Crystal & Space group & Theory & Static k value \\
\hline
orthorhombic KSrSmSiS5 & Cmc2_1, no. 36 & ML-r2SCANh & 10.5 \\
rhombohedral ordered Mg0.5Cd0.5Te & R3m, no. 160 & ML-r2SCAN and r2SCAN+rVV10 & 8.8 \\